Estimates for ideal, clean interfaces

Q: What does surrogate r2SCAN+rVV10 give for Pbcn Mo2C(010) on P3121 AlAsO4(01-12) (remark: this method failed a lab check: work of separation)?
A: The work of separation is 2.58 J/m².

Task: estimate the surrogate r2SCAN+rVV10 result for a tetragonal BaHfN<sub>2</sub>(001)/cubic SrO(100) stack.
Answer: work of separation 0.49 J/m²

Task: estimate the surrogate r2SCAN+rVV10 result for a hexagonal BN(0001)/cubic LiI(111) stack.
Answer: work of separation 0.27 J/m²

Q: What does surrogate r2SCAN+rVV10 give for a W(100) (Im-3m)/orthorhombic CaBr<sub>2</sub>(100) stack (remark: this method failed a lab check: work of separation)?
A: The work of separation is 0.83 J/m².

Q: What does surrogate r2SCAN+rVV10 give for a tetragonal SrGa<sub>4</sub>(112)/cubic TmTl(111) stack?
A: The work of separation is 1.76 J/m².

Q: What does surrogate r2SCAN+rVV10 give for Cmcm InBr(010) on F-43m DyNiSb(100)?
A: The work of separation is 1.16 J/m².

Task: estimate the surrogate r2SCAN+rVV10 result for a tetragonal WB(001)/tetragonal Pt<sub>2</sub>Si(101) stack.
Answer: work of separation 2.79 J/m²

Task: estimate the surrogate r2SCAN+rVV10 result for a cubic FeSi(110)/cubic SiGe(110) stack.
Answer: work of separation 2.95 J/m²

Q: What does surrogate r2SCAN+rVV10 give for an orthorhombic CuTe(001)/orthorhombic AuSn<sub>4</sub>(001) stack?
A: The work of separation is 0.43 J/m².

Q: What does surrogate r2SCAN+rVV10 give for a rhombohedral YOF(0001)/rhombohedral RbTmO<sub>2</sub>(0001) stack?
A: The work of separation is 0.18 J/m².

Task: estimate the surrogate r2SCAN+rVV10 result for a hexagonal Re(10-10)/cubic Ac(100) stack.
Answer: work of separation 3.01 J/m²

Task: estimate the surrogate r2SCAN+rVV10 result for a hexagonal SrAg<sub>5</sub>(0001)/cubic Rh(111) stack.
Answer: work of separation 3.02 J/m²

Q: What does surrogate r2SCAN+rVV10 give for an orthorhombic TiB(001)/tetragonal CdSiAs<sub>2</sub>(101) stack (remark: this method failed a lab check: work of separation)?
A: The work of separation is 1.78 J/m².

Q: What does surrogate r2SCAN+rVV10 give for a tetragonal Ba<sub>2</sub>PbO<sub>4</sub>(112)/cubic AlSb(110) stack?
A: The work of separation is 2.06 J/m².

Q: What does surrogate r2SCAN+rVV10 give for a hexagonal Zr<sub>5</sub>Al<sub>3</sub>C(10-11)/cubic Ir(111) stack?
A: The work of separation is 4.67 J/m².

Task: estimate the surrogate r2SCAN+rVV10 result for Pm-3m LuMg(110) on P42/nmc ZrO2(100) (remark: this method failed a lab check: work of separation).
Answer: work of separation 2.6 J/m²

Task: estimate the surrogate r2SCAN+rVV10 result for a cubic PtP<sub>2</sub>(110)/hexagonal WSe<sub>2</sub>(0001) stack.
Answer: work of separation 0.35 J/m²

Task: estimate the surrogate r2SCAN+rVV10 result for CuZn(110) on NbC(001) (rock salt structure) (remark: this method has passed no lab check, and failed one on pairs that react).
Answer: work of separation 1.94 J/m²

Task: estimate the surrogate r2SCAN+rVV10 result for Fm-3m La(111) on Cmcm ZrSi2(010).
Answer: work of separation 3.31 J/m²

Task: estimate the surrogate r2SCAN+rVV10 result for Si-terminated V<sub>3</sub>Si(111) (A15 structure) covered by Pb(001) (remark: this method has passed no lab check, and failed one on pairs that react).
Answer: work of separation 1.78 J/m²

Task: estimate the surrogate r2SCAN+rVV10 result for a hexagonal NdGa<sub>2</sub>(10-11)/orthorhombic WP<sub>2</sub>(111) stack.
Answer: work of separation 2.48 J/m²

Q: What does surrogate r2SCAN+rVV10 give for Pm-3n Mo3Si(100) on R-3m AgScO2(01-12) (remark: this method failed a lab check: work of separation)?
A: The work of separation is 1.84 J/m².

Q: What does surrogate r2SCAN+rVV10 give for R-3m RbLuO2(10-14) on I41/amd HfSiO4(101)?
A: The work of separation is 1.46 J/m².

Task: estimate the surrogate r2SCAN+rVV10 result for a cubic RuAl(100)/rhombohedral SmSI(0001) stack (remark: this method failed a lab check: work of separation).
Answer: work of separation 1.08 J/m²